- GaAlP2 in I-42d, Al and Ga on each other's sites, charge: 0: ML-r2SCAN+rVV10 formation energy of a close antisite pair 0.06 eV
- SrCrSi5O2N7 in P1: ML-HSE06 predicted band gap E_g 3.14 eV
- HfTe2(0001) deposited on Sr2GeSe4(010), lattice match 3: ML-r2SCAN+rVV10 with HSE06 band edges (remark: this method failed a lab check) electron Schottky barrier 2.24 eV
- interface between Ru(0001) and zabuyelite-structured Li2CO3(001): ML-r2SCAN+rVV10 with HSE06 band edges electron Schottky barrier 4.07 eV
- SrBiP in P-1: ML-r2SCAN B_0 34.9 GPa
- monoclinic Cs4 Ge4 O4 Se7 Te1 Tl4 in P21, monoclinic: ML-r2SCAN electronic part of the relative permittivity at the r²SCAN level 4.75
- SiTaYON glass (24.3 at.% Si, 5.4 at.% Ta, 4.1 at.% Y, 62.3 at.% O and 4 at.% N): ML-r2SCAN (remark: a learned potential made the glass) dielectric constant κ (static) 6.88
- AlAs0.1875P0.8125/Al0.6875Ga0.3125As0.625P0.375 on GaAs(110): ML-HSE06 + SOC (remark: this method failed a lab check) conduction-band offset (Al0.6875Ga0.3125As0.625P0.375 minus AlAs0.1875P0.8125) 0.31 eV
- triclinic F6 La1 Pd1 in P-1, triclinic: ML-r2SCAN and HSE06 ε_∞ 2.84
- CuAu31S16 in R-3m, S on Au's site: ML-HSE06 (remark: further charges may be stable) E(0/-1) - E_VBM 1.29 eV
- Fm-3m CdF2(110) on Pa-3 SrN2O6(110): ML-r2SCAN+rVV10 (remark: this method failed a lab check) ideal work of separation 0.64 J/m²
- tetragonal Co1 Ga1 Mn1 in I-4m2, tetragonal: ML-r2SCAN rigidity modulus 65 GPa